Estimates, from a fitted model

# ML-estimated energy gap [eV]; ML-estimated hardness [HV]; ML-estimated room-temperature thermal conductivity [W/(m K)]; ML-estimated highest optical phonon frequency [THz]
Zr0.22Ti0.78O2 3.3 953 3.09 24.4
Ca10Sn16(B2O17)3 4.3 720 3.02 34.3
Y0.5La1.5VCoO6 0.72 965 1.86 21.5
NaY0.98Dy0.02Te4O10 3.9 394 1.12 23.7
SmErS3 2.2 333 1.37 9.93
Al0.9Ga0.1As0.6Sb0.4 1.6 494 10.7 11.4
Cd0.15Zn0.85O (Fm-3m) 3.2 505 5.2 16.2
Ba0.98Ca0.02O 4.2 319 1.69 5.56
Mg0.54Cd0.46CO3 5.7 383 4.14 43.3
TlHg0.1Cd0.9Cl3 3.8 49.2 0.442 7.32
La0.1Bi1.9SI2O11 3.8 243 0.85 30.3
O3Sr4 1.1 320 1.74 10.7
monoclinic K2Ge2Se4.9S0.1 (P21/c) 2.2 115 0.75 10.6
KPbI0.74N2.26 2.4 132 1.19 39.4
KGa2P0.05As4.95O16 4.4 627 3.95 30.0
Eu4NBr6 2.3 145 0.99 8.41
GaBiTe0.85Se0.15O6 3.5 782 3.48 22.3
orthorhombic EuPbS3 (Pnma) 1.1 188 1.05 9.32
CaMn0.97Fe0.03O3 1.4 989 3.26 22.1
NiFe0.53Ga1.47O4 2.4 1070 6.4 21.2
Tm4Mo3.96Ti0.04O11 0.66 986 4.08 20.0
CsZr0.33W1.67O6 3.5 486 1.45 30.0
InAgGeSe4 1.7 228 0.80 8.26
B6P0.01As0.99 3.4 2799 55 30.9